Approximate values: calculated results with some random noise added.

With exchange and correlation described by approximate PBE0, the binding energy (positive if they attract) (As_Ge(+1) + v_O(0) → As_Ge–v_O(+1)) for an arsenic–vacancy defect pair (As$_{\mathrm{Ge}}$–Va$_{\mathrm{O}}$) in rutile GeO$_{2}$ is 1.19 eV.
System: monolayer InSe on Pd(100); functional: approximate r2SCAN+rVV10; unrelaxed work of separation: 1.61 J/m².
Here the valence offset (film less substrate) for Fm-3m CaO(100) on Pnma Ca2GeO4(100) is given by approximate r2SCAN+rVV10 with HSE06 band edges as 1.00 eV.
Note on a substitutional Cd impurity (Ga or In site) at the In$_{0.5}$Ga$_{0.5}$As/InP(001) interface (1.43×10¹⁴ per cm²): energy relative to the main interface site (in place of In, in the first atomic layer of InP) with approximate r²SCAN is 0.1 eV.
[approximate r²SCAN] The segregation energy (from the interior of GaAs) for Zn in place of Al or Ga at the interface of Al0.5Ga0.5As on GaAs(001) (0.78×10¹⁴ per cm²) is 0.02 eV.
The approximate r²SCAN value of the shift of the band offsets (AlAs less GaAs) for bismuth substituted for arsenic at the interface of AlAs grown on GaAs(001) (0.78×10¹⁴ per cm²) is about 0.00 eV.
For C2/m As2Te3(001) on R-3m Bi2Se3(0001), we find the approximate r2SCAN+rVV10 with HSE06 band edges valence offset (film less substrate) to be 0.42 eV.
Here the segregation energy (from the interior of Ge) for the GaAs/Ge(001) heterojunction with Pb replacing an interfacial Ge atom (1.55×10¹⁴ per cm²) is given by approximate r²SCAN as -0.3 eV.
[approximate r²SCAN] The unrelaxed work of separation for a Mg$_{3}$W electrode on HfO$_{2}$ (remark: a learned potential made the glass) is about 2.3 J/m².
Using approximate r²SCAN, we find that the segregation energy (from the interior of Si) for the Br interstitial at the interface between the Si layer and the underlying Si$_{0.75}$Ge$_{0.25}$(001) (0.83×10¹⁴ per cm²) (remark: the alloy is an ordered stand-in) is -0.1 eV.
This section concerns N migration by the interstitial mechanism in HfO2 (P21/c, monoclinic, charge -3) (remark: The r2SCAN search in 96 sites also met a path whose top is at only about 1.3 eV), whose upper bound on the migration barrier (in all three dimensions) in approximate r²SCAN is 2.76 eV.
The approximate r²SCAN functional places the segregation energy (from the interior of Ge) for the Ge/Si(110) heterojunction with Li incorporated interstitially at the interface (1.59×10¹⁴ per cm²) at about 0.03 eV.
Property: electron barrier from the lower sheet into the upper; system: the 2D heterostructure PtSSe/BiTeCl; approximate r2SCAN+rVV10 with HSE06 band edges value: 1.17 eV.
Property: valence offset (film less substrate); system: an orthorhombic FeSe$_{2}$(101)/cubic AlP(110) junction; approximate r2SCAN+rVV10 with HSE06 band edges value: about 0.69 eV.
Approximate HSE06 metastable transition level above valence band (+2/+1) for a phosphorus–fluorine defect pair (P$_{\mathrm{Si}}$–F$_{\mathrm{i}}$) in 4H-SiC: 1.60 eV.
The entry for a carbon–nitrogen defect pair (C$_{\mathrm{O}}$–N$_{\mathrm{O}}$) in baddeleyite (ZrO$_{2}$) (remark: C_O–N_O(+7) may not be converged; a level of C_O–N_O may be missing) records the approximate r²SCAN transition level above valence band (+7/+5) as -0.48 eV.
